Q: What does ML-r²SCAN with spin–orbit coupling give for BePbNH6Br3 (space group Pm)?
A: The r2SCAN gap with the coupling is 2.78 eV.